Li2CuSbS4 (I-42m, no. 121); ML-r2SCAN+rVV10; hole effective mass in the ab plane 1.61 mₑ
NaTaMo2O6 (R3, no. 146); ML-r2SCAN+U; hole effective mass in the ab plane 7.0 mₑ